Machine-learning estimates for materials that may not exist.

Calculations on the ordered ZnTe0.25Se0.75 (11-20) surface (space group R3m) with an ML model of the study of adsorption in HSE06 (starting from r²SCAN+rVV10's structures) yield an adsorption energy of CO by HSE06 of -0.28 eV.
Calculations on the (310) surface of PtAuSe4 (space group P2/m) with ML-BEEF-vdW, on RPBE's structures yield an adsorption energy of H by BEEF-vdW of -0.10 eV.